ML-DFT-r2SCAN gives the (001) surface of sodium thioarsenate (P-421c) (from the bulk band edges) an ionisation energy of 5.7 eV. ML-r²SCAN+rVV10 gives the (11-20) surface of gallium(III) selenide (P61) (from the bulk band edges) an ionisation energy of 5.9 eV. ML-DFT-HSE06 gives the (210) surface of Y2HfO5 (Pnma) (from the bulk band edges) an ionisation energy of 7.2 eV. ML-r²SCAN+U gives the (010) surface of β-nickel pyrophosphate (from the bulk band edges) an ionisation energy of 7.2 eV. ML-DFT-r2SCAN gives the (11-20) surface of Na3Mg6Al(PO4)6 (R-3c) (from the bulk band edges) an ionisation energy of 6.2 eV. ML-DFT-HSE06 gives the (010) surface of Hf3Sn2P6Ir2Se20 (Pmm2) (from the bulk band edges) an ionisation energy of 5.8 eV. ML-DFT-r2SCAN predicts that the (100) surface of KBAsO4·H2O (Pmn21) (from the bulk band edges) has an ionisation energy of 6.9 eV. ML-DFT-HSE06 predicts that the (010) surface of In(H2CrO2)3·H2O (P-1) (from the bulk band edges) has an ionisation energy of 4.5 eV. ML-DFT-r2SCAN gives the (110) surface of H20Pb3CN4O12 (P-1) (from the bulk band edges) an ionisation energy of 5.9 eV. ML-DFT-r2SCAN predicts that the (100) surface of NaNTeO5 (P-1) (from the bulk band edges) has an ionisation energy of 6.9 eV. ML-DFT-HSE06 gives the (001) surface of Cd14SnSe16 (Cmm2) (from the bulk band edges) an ionisation energy of 6.0 eV. ML-DFT-HSE06 gives the (010) surface of calcium pyrovanadate (C2/m) (from the bulk band edges) an ionisation energy of 6.8 eV. ML-DFT-r2SCAN predicts that the (102) surface of Lu3BiO7 (P-1) (from the bulk band edges) has an ionisation energy of 6.6 eV. ML-DFT-HSE06 predicts that the (012) surface of Li3MgAlP4O7 (Fddd) (from the bulk band edges) has an ionisation energy of 5.2 eV. ML-r²SCAN+U predicts that the (201) surface of nickel tungstate (Cmmm) (from the bulk band edges) has an ionisation energy of 7.4 eV. ML-DFT-HSE06 gives the (10-11) surface of ferric oxide (R-3) (from the bulk band edges) an ionisation energy of 7.5 eV.